Estimated by a model fitted to DFT

{"formula": "orthorhombic HfO2", "sg": "Pca21", "case": "(Fe_Hf + H_i) complex", "xc": "estimated HSE", "complex binding energy (n-type limit, E_F = E_c, > 0 is attractive) [eV]": -0.02}
{"formula": "α-Al2O3", "sg": "R-3c", "case": "(Be_Al + N_O) complex", "xc": "ML-predicted HSE", "complex binding energy ((Be_Al-N_O) (q = +1) from Be_Al (q = 0) + N_O (q = +1), > 0 is attractive) [eV]": 2.01}